Properties predicted by machine learning for materials that may not exist.

AgMg(110)/rutile-structured MgF<sub>2</sub>(110) interface by ML-r2SCAN+rVV10 (remark: this method failed a lab check) => work of separation 0.7 J/m²